Crystal, Functional, Remark, Effective work function [eV]
"Sr3Tc electrode on a-Al2O3, with 7 O/nm² at the interface", ML-r2SCAN, a learned potential made the glass; this method failed a lab check, 3.17